ML estimates for possibly hypothetical materials (not first-principles results).

Calculations on glassy Se58As22Sb20 with ML-r2SCAN with HSE06's shift (remark: a learned potential made the glass; this method failed a lab check) yield an estimated Tauc gap of 1.4 eV. Calculations on glassy Si0.4Zr0.35Hf0.25O0.9N0.73 with ML-r2SCAN with HSE06's shift (remark: a learned potential made the glass; this method failed a lab check) yield an estimated Tauc gap of 3.6 eV. Calculations on glassy Al2O3-SrO-ZrO2 (35.7 mol% SrO and 9.3 mol% ZrO2, balance Al2O3) with ML-r2SCAN with HSE06's shift (remark: a learned potential made the glass; this method failed a lab check) yield an estimated Tauc gap of 5.6 eV. Calculations on glassy Sb50Te33In17 with ML-r2SCAN with HSE06's shift (remark: a learned potential made the glass; this method failed a lab check) yield an estimated Tauc gap of 0.3 eV. Calculations on glassy Te59As29Hf8Sb4 with ML-r2SCAN with HSE06's shift (remark: a learned potential made the glass; this method failed a lab check) yield an estimated Tauc gap of 0.8 eV. Calculations on amorphous Si54W29La17 oxynitride with 60% N with ML-r2SCAN with HSE06's shift (remark: a learned potential made the glass; this method failed a lab check) yield an estimated Tauc gap of 3.5 eV. With ML-r2SCAN with HSE06's shift, we obtain for glassy Si0.53Al0.41Y0.06O0.77N0.66 (remark: a learned potential made the glass; this method failed a lab check) an estimated Tauc gap of 4.9 eV. Calculations on glassy TiO2-SiO2-Nb2O5 (22 mol% SiO2 and 9.9 mol% Nb2O5, balance TiO2) with ML-r2SCAN with HSE06's shift (remark: a learned potential made the glass; this method failed a lab check) yield an estimated Tauc gap of 4.2 eV. Calculations on amorphous Si65Y28La7 oxynitride with 32% N with ML-r2SCAN with HSE06's shift (remark: a learned potential made the glass; this method failed a lab check) yield an estimated Tauc gap of 4.9 eV. Calculations on glassy TeO2-Al2O3-Nb2O5-In2O3 (20.1 mol% Al2O3, 10.7 mol% Nb2O5 and 3.4 mol% In2O3, balance TeO2) with ML-r2SCAN with HSE06's shift (remark: a learned potential made the glass; this method failed a lab check) yield an estimated Tauc gap of 3.9 eV. With ML-r2SCAN with HSE06's shift, we obtain for amorphous Si64Al15Sr14B7 oxide (remark: a learned potential made the glass; this method failed a lab check) an estimated Tauc gap of 6.8 eV. With ML-r2SCAN with HSE06's shift, we obtain for amorphous P55Zr45 oxide (remark: a learned potential made the glass; this method failed a lab check) an estimated Tauc gap of 5.7 eV. Calculations on amorphous Si80Hf20 oxide with ML-r2SCAN with HSE06's shift (remark: a learned potential made the glass; this method failed a lab check) yield an estimated Tauc gap of 6.4 eV. With ML-r2SCAN with HSE06's shift, we obtain for glassy S54Ge24Se22 (remark: a learned potential made the glass; this method failed a lab check) an estimated Tauc gap of 2.2 eV. Calculations on amorphous Mo72P22B6 oxide with ML-r2SCAN with HSE06's shift (remark: a learned potential made the glass; this method failed a lab check) yield an estimated Tauc gap of 3.9 eV. With ML-r2SCAN with HSE06's shift, we obtain for amorphous Ge23Se69Te8 (remark: a learned potential made the glass; this method failed a lab check) an estimated Tauc gap of 1.6 eV. Calculations on amorphous Zn53Sb7Te33S7 with ML-r2SCAN with HSE06's shift (remark: a learned potential made the glass; this method failed a lab check) yield an estimated Tauc gap of 1.4 eV. With ML-r2SCAN with HSE06's shift, we obtain for glassy GeO2-doped B2O3 (5.8 mol% GeO2) (remark: a learned potential made the glass; this method failed a lab check) an estimated Tauc gap of 7.4 eV. With ML-r2SCAN with HSE06's shift, we obtain for glassy Ti0.97Ge0.03O1.45N0.36 (remark: a learned potential made the glass; this method failed a lab check) an estimated Tauc gap of 3.3 eV. Calculations on glassy Nb2O5-TiO2-Sc2O3-B2O3 (34.1 mol% Nb2O5, 6.5 mol% Sc2O3 and 4.3 mol% B2O3, balance TiO2) with ML-r2SCAN with HSE06's shift (remark: a learned potential made the glass; this method failed a lab check) yield an estimated Tauc gap of 4.1 eV. Calculations on glassy Ag0.3Te0.7 with ML-r2SCAN with HSE06's shift (remark: a learned potential made the glass; this method failed a lab check) yield an estimated Tauc gap of 0.4 eV. Calculations on glassy Te71Sb15Se14 with ML-r2SCAN with HSE06's shift (remark: a learned potential made the glass; this method failed a lab check) yield an estimated Tauc gap of 0.5 eV. With ML-r2SCAN with HSE06's shift, we obtain for glassy SiO2-ZnO-CaO-Nb2O5 (29.9 mol% ZnO, 23.5 mol% CaO and 7 mol% Nb2O5, balance SiO2) (remark: a learned potential made the glass; this method failed a lab check) an estimated Tauc gap of 4.7 eV. With ML-r2SCAN with HSE06's shift, we obtain for glassy Al0.53Sc0.24Si0.18B0.05O0.73N0.57 (remark: a learned potential made the glass; this method failed a lab check) an estimated Tauc gap of 4.4 eV. With ML-r2SCAN with HSE06's shift, we obtain for glassy Al2O3-ZrO2-HfO2 (35.1 mol% HfO2 and 29.9 mol% Al2O3, balance ZrO2) (remark: a learned potential made the glass; this method failed a lab check) an estimated Tauc gap of 5.5 eV. With ML-r2SCAN with HSE06's shift, we obtain for glassy Se34Ge31Te19Sb16 (remark: a learned potential made the glass; this method failed a lab check) an estimated Tauc gap of 0.8 eV. With ML-r2SCAN with HSE06's shift, we obtain for glassy Hf0.77Al0.23O0.81N0.72 (remark: a learned potential made the glass; this method failed a lab check) an estimated Tauc gap of 3.4 eV. Calculations on glassy Si0.6Zr0.2W0.2O0.94N0.84 with ML-r2SCAN with HSE06's shift (remark: a learned potential made the glass; this method failed a lab check) yield an estimated Tauc gap of 3.4 eV. With ML-r2SCAN with HSE06's shift, we obtain for glassy La0.78Al0.22O1.5 (remark: a learned potential made the glass; this method failed a lab check) an estimated Tauc gap of 5.2 eV. With ML-r2SCAN with HSE06's shift, we obtain for glassy Nb2O5-Bi2O3-HfO2 (28.6 mol% Bi2O3 and 21.4 mol% HfO2, balance Nb2O5) (remark: a learned potential made the glass; this method failed a lab check) an estimated Tauc gap of 3.9 eV. With ML-r2SCAN with HSE06's shift, we obtain for amorphous Si45Ge30Ca14B11 oxynitride with 50% N (remark: a learned potential made the glass; this method failed a lab check) an estimated Tauc gap of 4.3 eV. Calculations on glassy SrO/Al2O3-doped ZrO2 (18.8 mol% SrO and 4.7 mol% Al2O3) with ML-r2SCAN with HSE06's shift (remark: a learned potential made the glass; this method failed a lab check) yield an estimated Tauc gap of 5.3 eV.